Machine-learning estimates, not calculations

RuSe2(100) (Pa-3)/ZnGa2O4(100) (Fd-3m) interface by ML-estimated r2SCAN+rVV10 -> work of interfacial separation 1.66 J m-2
Ru(0001) (P63/mmc)/Ga2AsP(001) (P-4m2) [zincblende (100)] interface by ML-estimated r2SCAN+rVV10 (remark: this method failed a lab check: work of separation) -> work of interfacial separation 2.7 J m-2
Y2C(10-14) (R-3m)/FeRh(100) (Pm-3m) interface by ML-estimated r2SCAN+rVV10 -> work of interfacial separation 2.84 J m-2
P6/mmm SrAg5(11-21) on Pnnm FeP2(001) by ML-estimated r2SCAN+rVV10 (remark: this method failed a lab check: work of separation) -> work of interfacial separation 2.04 J m-2